Estimates, from a fitted model

# ML-estimated bandgap [eV]; ML-estimated Young's modulus [GPa]
BeGe0.85Si0.15P2 (I-42d, tetragonal) = 1.8 158
O7Os2Tb2 = 0.40 217
Nd0.5La0.5VO4 = 3.4 108
Ce8In2S15 = 1.6 80
AgGa0.58In0.42Te2 = 1.1 43.8
Bi0.21As1.79S3 = 2.0 32.5
TmP2Pb3BrO9 = 3.8 79
Br6Cs2NaSm = 5.1 21.7
Co0.9Ir0.1N2S2C2 = 3.0 32.5
Mg2H3Br = 3.8 61
AsBrCu6Se5 = 1.2 57
Ba3S3BrO8 = 5.1 53
Hf2Na6OS6 = 3.1 49.5
Bi3I2LiO4 = 2.4 56
LaMg3P3 = 1.1 95
CeLi2P2 = 0.9 92
Na0.95Li0.05VO2 (C2/m, monoclinic) = 1.4 196
Ge2MgOSe6Sr2 = 2.6 49.9
Sr6.72Ba0.28Sc6Al2O19 = 5.7 166
AlV0.05P0.95O4 = 5.5 66
Eu1.9Ca0.1O2Se = 1.7 106
CdK2S4Sn = 2.8 32.0
La0.7Pr0.3Be3Sb3 = 0.20 98
F10TlY3 = 7.0 99
In0.98Ge0.02P = 1.4 84
BO4TmZn = 4.8 157
S4Tl2ZnZr = 1.8 51
Cl2MgO6 = 7.8 35.8
Sr2.63La0.37Sn0.77Bi2.23Se8 = 0.73 54
Ga0.9Cu0.5Se3.1 = 1.4 42.9
CdEr4Sb4Se = 0.65 82
Ba2O4S3Sb2Si = 3.0 57